Estimates, from a fitted model

For each compound: ML-estimated elastic constant C12 [GPa]; ML-estimated formation enthalpy [eV/atom]
NaSc3, 28.6 0.00
MgAl1.92In0.08O4, 144 -3.4
BaNaF3, 31.0 -3.7
Pt0.23Sn0.77, 54 -0.37
CsBaCl3, 11.6 -2.7
Zn0.74Fe0.18Mg0.08Al1.7Cr0.3O4, 162 -2.9
Ni0.95Co0.05, 148 -0.01
Co3Ge, 141 -0.13
Mn0.98Mg0.01Ca0.006Na0.004CO3, 94 -1.9
Mn0.7FeNiRu0.3 (Fm-3m, cubic), 133 -0.10
Hf3Fe2, 89 -0.24
K5I2Cl11, 7.8 -1.4
CrOsNi, 191 0.01
HfSb, 75 -0.73
MgSi2Ni2C, 101 -0.31
Gd0.5Er0.5, 26.7 -0.09
Hf1.81Co0.19, 81 -0.12
Co0.95Fe0.05O, 133 -1.3
Na3Tc, 12.9 0.23
S0.995Rh0.005P2, 8.1 -0.21
Fe0.29Ni0.71, 147 -0.09
Ta0.4W0.6, 189 -0.10